compound  space group  case  functional  result
ordered Cd0.5Zn0.5Te0.5S0.5  #24  -  ML-r2SCAN+rVV10  longitudinal sound speed 4.00 km/s
OMgSi2  P-3m1  -  ML-r2SCAN  Young's modulus 143 GPa
Tm2BaO4  #62  -  ML-r2SCAN  widest phonon gap 24 cm-1
TcFe6Zn3PuF25  #9  -  ML-r2SCAN+U  distance to the next valence band of its spin 0.020 eV
Au6Ba5  Cmmm  -  ML-r2SCAN  resistivity times mean free path along worst axis 32.8 ×10⁻¹⁶ Ω m²
InZr12Mg3  #123  -  ML-r2SCAN  elastic constant (C33) 128 GPa
CdPdMg2  #123  -  ML-r2SCAN  elastic constant (C13) 63 GPa
Pd2Mg5Sr  #139  -  ML-r2SCAN  width of hyperbolic range 0.000 eV
Y2FeAgGa4  Amm2  -  ML-r2SCAN  bulk over shear modulus 1.80
copper(II) diphosphate  #2  (0 1 0) facet, from the bulk band edges  ML-r2SCAN  electron affinity 5.51 eV
Zn5H22B11NSn  #2  -  ML-r2SCAN + spin-orbit coupling  valence spin splitting coefficient α 0.0000 eV Å
Ga16Mn14Ta3Sc2O3  #123  -  ML-r2SCAN  absorption of a small sphere in water (700 to 1350 nm) 4.45 μm²/μm³
GaNaK2P2  #72  -  ML-r2SCAN+rVV10  distance to the next conduction band 0.21 eV
Mo4Ta5Ti2  #12  -  ML-r2SCAN  reflectance (550 nm) 54.7 %
Ga2AuMgLa  #44  -  ML-r2SCAN  reflectance (450 nm) 54.2 %
TlRbS2  #166  -  ML-r2SCAN+rVV10  hole mass (in the ab plane) 1.01 m_e